Estimates, from a fitted model

# ML-estimated band gap [eV]; ML-estimated thermal conductivity κ [W/(m K)]; ML-estimated hardness [GPa]; ML-estimated volume per atom [Å³]
In0.53Ga0.37Al0.1As0.99P0.01 0.96, 4.7, 4.7, 25.2
Pr2Sn1.95Pb0.05O7 4.14, 3.3, 11, 13.47
Sr3W4O11 0.53, 9, 11, 12.97
trigonal Mg3TeP2Pb3S0.1O13.9 (space group P321) 3.97, 1.2, 4.1, 13.72
F2 6.13, 2.3, 0.52, 15.15
Mg1.05Ga1.94Cu0.02O4 4.53, 10, 13, 10.18
TmLaCaSe4 2.09, 1.2, 2.4, 26.6
Ag0.8Li0.2AsS2 2.16, 0.50, 1.1, 21.5
Li4Al4Si19 0.79, 9, 6.8, 18.46
Ce0.95La0.05O1.9 3.24, 9, 9, 13.50
H6PtI5.4Br0.6O20 2.26, 1.1, 2.3, 13.17
Rb2Sr4Nd2Re2O15 2.30, 1.3, 5.4, 15.30
ZnSrTeF 2.29, 1.6, 2.4, 22.4
P0.99Sb0.01 0.37, 19, 3.9, 19.92
cubic N0.26P0.74 (space group Fd-3m) 0.94, 18, 8, 16.13
tetragonal VGd2O4 (space group I4/mmm) 1.89, 3.3, 9, 13.03
AlAgSiSe4 2.90, 0.71, 3.2, 24.0
ZnS0.97O0.03 3.48, 11, 2.3, 19.57
K0.5Cs1.5AuAgBr6 1.42, 0.45, 0.80, 34.2
EuAs2BiO8 3.14, 2.9, 5.5, 13.58
Pb3Nd3NO10 2.75, 1.0, 3.1, 16.12
GaP3O9 7.30, 3.2, 6.8, 13.34
ZnK2GeS4 3.44, 1.4, 1.6, 24.6
AsSe3 1.79, 1.4, 0.46, 27.2